Surrogate-model predictions

crystal & space group & case & method & result \\
\hline
HZO (HfZrO$_4$) & Pc, #7 & $\mathrm{F_{i}}$–$\mathrm{Ag_{Zr}}$, atomically ordered alloy & ML-estimated HSE & pairing energy (> 0 is attractive) for $\mathrm{Ag_{Zr}}^{3-}$ + $\mathrm{F_{i}}^{-}$ -> ($\mathrm{Ag_{Zr}}$-$\mathrm{F_{i}}$)$^{4-}$ 0.17 eV \\
tungstenite (tungsten disulfide) & P6$_3$/mmc, #194 & $\mathrm{K_{i}}$–$\mathrm{F_{i}}$ & ML-estimated HSE & pairing energy (> 0 is attractive) for p-type limit, E$_F$ = E$_v$ 0.64 eV \\